Neural-network predictions (not calculations)

crystal; symmetry; functional; electronic density of states N(E_F) with SO coupling [per eV per atom]
Ca3ZrSc2Sb6Pd6; P-3m1; ML-r2SCAN; 0.286
Mn5TiAu6; P2/m; ML-r2SCAN; 0.482